Task: estimate the ML-r2SCAN result for the (210) surface plane of Ga-Zr-Bi compound GaZrBi2 [Fm-3m].
Answer: work function 4.1 eV

Task: estimate the ML-PBEsol result for the (111) surface of Rb4Nb9O16 [Cm].
Answer: work function 2.5 eV

Task: estimate the ML-r2SCAN result for the (11-1) surface plane of Mo5C2 (molybdenum carbide) [C2/c].
Answer: work function 4.0 eV

Task: estimate the ML-r2SCAN result for the (0001) surface of PtMnAl [R-3m].
Answer: work function 3.8 eV

Task: estimate the ML-r2SCAN result for the (111) surface plane of Co2FeGe (cobalt iron germanide) [Fm-3m].
Answer: work function 4.5 eV

Q: What does ML-PBEsol give for the (103) surface of Mg2AuPt2 [I4/mmm]?
A: The work function is 4.3 eV.

Task: estimate the ML-r2SCAN result for the (011) surface plane of HfV15B16 (hafnium vanadium boride) [Pmm2].
Answer: work function 4.2 eV

Task: estimate the ML-r2SCAN result for the (10-17) surface plane of Ti3Al4C6 (titanium aluminum carbide) [R-3m].
Answer: work function 4.4 eV

Q: What does ML-r2SCAN give for the (113) surface plane of Hf-Fe compound Hf3Fe2 [P4/mmm]?
A: The work function is 3.8 eV.

Q: What does ML-r2SCAN give for the (110) surface plane of Tm-Pt-Pd compound TmPtPd [F-43m]?
A: The work function is 3.8 eV.

Task: estimate the ML-r2SCAN+rVV10 result for the (011) surface of Ba2PdP [P21/m].
Answer: work function 2.1 eV

Q: What does ML-r2SCAN give for the (010) surface of La4O3 [Cmmm]?
A: The work function is 2.6 eV.